Mg₂La/c-BN (001)
functional: ML-r²SCAN
interface energy: 2.69 J/m²

Ir₃Fe(201) in Cmmm
functional: ML-r²SCAN
work function: 5.22 eV

amorphous Si63N20H17 at 2.172 g/cm³
functional: ML-r²SCAN+rVV10
remark: a learned potential made the glass
Young's modulus: 100 GPa

CuGaO₃(210) in Pm3̄m
functional: ML-r²SCAN+U+rVV10
surface energy: 1.05 J/m²

germanium-silicon-arsenic-selenium glass (9 at.% Ge, 14 at.% Si, 24 at.% As and 53 at.% Se)
functional: an ML model of a learned potential
density: 3.78 g/cm³

Zn3HgTe4 in P-43m, (100) surface
functional: an ML model of the study of adsorption in HSE06 (starting from r²SCAN's structures)
adsorption energy of S by HSE06: 0.73 eV

C₂H₅N₄Cl in P2₁, H-site K (KH)
functional: ML-r²SCAN+rVV10 with HSE06 band edges
remark: further charges may be stable
transition level above valence band (+1/0): 1.14 eV

NiP₃/4H-SiC (0001̄)
functional: ML-r²SCAN with HSE06 band edges
remark: this method failed a lab check
electron barrier: 1.13 eV

MgCdSe2 in Cm, neutral Cd vacancy, Cd-rich
functional: ML-r²SCAN+rVV10
formation energy: 4.08 eV

palladium disulfide (PdS₂) in R3̄m, S-site Co (CoS)
functional: ML-r²SCAN+rVV10 with HSE06 band edges
remark: further charges may be stable
transition level above valence band (0/-1): 0.74 eV

UFSe in Cm
functional: ML-r²SCAN+rVV10
formation energy: -2.68 eV per atom

I-42d AgGaTe2(101) on P42/mnm SnO2(100)
functional: ML-r²SCAN+rVV10 with HSE06 band edges
valence offset (film less substrate): 3.18 eV

Lu₂Er₄Tb₁₀C₁₃ in Cm
functional: ML-r²SCAN
bulk modulus: 91 GPa

Zr2NbRu5Ge2 in P4/mbm
functional: ML-r²SCAN
bulk modulus: 227 GPa

InP0.75Sb0.25/GaSb on MgS0.3125Te0.6875(110)
functional: ML-HSE06 + spin-orbit coupling
remark: this method failed a lab check
hole barrier from the first layer into the second: -0.52 eV

iron in copper at 750 K
functional: ML-r²SCAN
free energy of segregation to grain boundaries: -0.14 eV

W2O3(BO3)2 in R32
functional: ML-r²SCAN
shear modulus: 41.5 GPa

Be₂Fe₂SiNi₄O₁₄(112̄1) in P3₁21, from the bulk band edges
functional: ML-r²SCAN+U
ionization potential: 6.83 eV

PtRhFe₂Cr₄ in R3̄m
functional: ML-DFT-LDA
bulk modulus: 263 GPa

NiCoSi in F-43m, (111) surface
functional: ML-r²SCAN
adsorption energy of Cl by r2SCAN: -1.32 eV

WIr3 in P-6m2
functional: ML-r²SCAN
resistivity at 300 K: 14.6 μΩ cm

GeAs2Se4 in R-3m, (10-14) surface, from the bulk band edges
functional: ML-r²SCAN+rVV10
ionization potential: 4.87 eV

olivine-type InYbCaS₄
functional: ML-HSE
predicted band gap: 2.09 eV

CsNa2Cl3·2H2O in C2/c
functional: ML-r²SCAN
mean electron effective mass: 0.42 electron masses

copper(II) sulfide (CuS) in Cmcm, (130) surface
functional: ML-r²SCAN+rVV10
work function: 5.54 eV

SbTa/a-ZrO₂ stack, interfacial oxygen 2 nm⁻²
functional: ML-r²SCAN
remark: a learned potential made the glass
unrelaxed work of separation: 1.68 J/m²

fcc Pd (111) on top of hexagonal Pd₂Si (112̄1)
functional: ML-r²SCAN+rVV10
remark: this method failed a lab check
work of separation: 3.79 J/m²

monolayer GeS on Cu(100)
functional: ML-r²SCAN+rVV10 with HSE06 band edges
remark: this method failed a lab check
electron barrier: 0.87 eV

iron-nickel-cobalt glass (71 at.% Fe, 17 at.% Ni and 12 at.% Co)
functional: ML-r²SCAN
remark: a learned potential made the glass
formation energy: 0.07 eV/atom

ZnAgPdLa in R3m
functional: ML-r²SCAN
formation energy: -0.52 eV per atom

amorphous Al54Si46 oxynitride with 12% N
functional: ML-r²SCAN
remark: a learned potential made the glass
predicted gap with tail states: 3.77 eV

TiAg₃KSe₄ in P4̄3m
functional: ML-r²SCAN+rVV10
bulk modulus: 29.8 GPa